Properties predicted by machine learning (not calculations)

crystal	symmetry	system	functional	result
Ir3Fe13	P4/mmm, No. 123	neutral vacancy on the iridium sublattice, Ir-rich	ML-r2SCAN	defect formation enthalpy ΔH_f 2.2 eV
NdCu4P2	Pnnm	(210) surface	ML-r2SCAN+rVV10	electron work function 4.1 eV